# Neural-network predictions for known or invented materials (not calculations)

ML-r2SCAN+rVV10 gives Sr4SiSe2(10-1) (space group C2/m) a surface energy of 0.5 J/m2.

ML-r2SCAN gives ZrRb2As2S6(01-11) (space group P-3) a surface energy of 0.2 J/m2.

ML-r2SCAN gives MnCd3Te4(013) (space group Pmm2) a surface energy of 0.3 J/m2.

ML-r2SCAN gives the (111) surface of ScPt2Sb (space group Fm-3m) a surface energy of 0.7 J/m2.

ML-r2SCAN predicts that CuBPS(10-11) (space group R3m) has a surface energy of 0.7 J/m2.

ML-r2SCAN+rVV10 gives Ti4HfO(001) (space group C2/c) a surface energy of 2.4 J/m2.

ML-r2SCAN+rVV10 predicts that CrRb2Se3(11-1) (space group C2/m) has a surface energy of 0.2 J/m2.

ML-r2SCAN gives the (10-16) surface of InLiGe (space group P-6m2) a surface energy of 0.6 J/m2.

ML-r2SCAN predicts that the (100) surface of Ra2AuScO4 (space group P4/mmm) has a surface energy of 0.9 J/m2.

ML-r2SCAN+rVV10 gives V4Sr7O19(001) (space group C2/m) a surface energy of 0.8 J/m2.

ML-r2SCAN gives SnTc2Co2ZrHo(51-2) (space group Cm) a surface energy of 1.9 J/m2.

ML-PBEsol gives SnAg2BaGe(001) (space group P4/nmm) a surface energy of 0.9 J/m2.